Surrogate-model predictions for materials that may not exist (not first-principles results).

At the ML-HSE06 level, Cs2LiErBr6 (Fm-3m) shows a real part of the refractive index of 1.77.

According to ML-r2SCAN+rVV10, C15H14N2 (#43) has an estimated lowest direct energy gap with spin–orbit effects of 2.53 eV.